Surrogate-model predictions

According to ML-predicted r2SCAN+rVV10, a β-PbF₂(110)/cubic Rb₂SnCl₆(110) stack has an interface separation energy of 0.2 J m⁻².
At the ML-predicted r2SCAN+rVV10 level, Ir(001) on KCl(110) (remark: this method failed a lab check: a work of adhesion's change between two substrates) shows a work of interfacial separation per unit area of 0.65 J m⁻².
At the ML-predicted r2SCAN+rVV10 level, an AlB2-type YSi₂(10-11)/fluorite CaF₂(110) stack (remark: this method failed a lab check: work of separation) shows an interface separation energy of 0.68 J m⁻².
According to ML-predicted r2SCAN+rVV10, P63/mmc Sr(0001) on I4/mcm Ba3SiO5(001) (remark: this method failed a lab check: work of separation) has an interface separation energy of 0.82 J m⁻².
According to ML-predicted r2SCAN+rVV10, a fluorite-type NiSi₂(111)/hexagonal GaN(0001)A stack (remark: this method failed a lab check: work of separation) has an interface separation energy of 3.57 J m⁻².
At the ML-predicted r2SCAN+rVV10 level, a fcc Pt(110)/fcc Rh(100) stack shows an interface separation energy of 4.74 J m⁻².
According to ML-predicted r2SCAN+rVV10, an orthorhombic V₃B₄(110)/fcc Al(110) stack has an interface separation energy of 3.05 J m⁻².
At the ML-predicted r2SCAN+rVV10 level, I4/mmm Pt2Si(112) on P63/mmc Li3P(10-10) (remark: this method failed a lab check: work of separation) shows an interface separation energy of 1.76 J m⁻².
According to ML-predicted r2SCAN+rVV10, P3121 GeO2(10-10) on Pnna BiTaO4(010) has an interface separation energy of 1.19 J m⁻².
At the ML-predicted r2SCAN+rVV10 level, a L12 ThRh₃(111)/hexagonal Dy(0001) stack shows an interface separation energy of 3.51 J m⁻².
According to ML-predicted r2SCAN+rVV10, a CsCl-type NdZn(111)/cubic GaSb(111)A stack (remark: this method failed a lab check: work of separation) has an interface separation energy of 2.14 J m⁻².
At the ML-predicted r2SCAN+rVV10 level, a hexagonal NbSe₂(0001)/tetragonal AgInSe₂(101) stack (remark: this method failed a lab check: work of separation) shows an interface separation energy of 0.29 J m⁻².
At the ML-predicted r2SCAN+rVV10 level, a cubic MgPd(100)/L12 Ni₃Si(100) stack shows an interface separation energy of 3.43 J m⁻².
At the ML-predicted r2SCAN+rVV10 level, a hexagonal PtSn(10-11)/cubic CoAl(110) stack shows an interface separation energy of 2.9 J m⁻².
At the ML-predicted r2SCAN+rVV10 level, a β′-TaRu(111)/monoclinic Y₂Si₂O₇(110) stack (remark: this method failed a lab check: work of separation) shows an interface separation energy of 1.86 J m⁻².
According to ML-predicted r2SCAN+rVV10, Be(0001) on LiCl(110) (remark: this method failed a lab check: a work of adhesion's change between two substrates) has a work of interfacial separation per unit area of 0.31 J m⁻².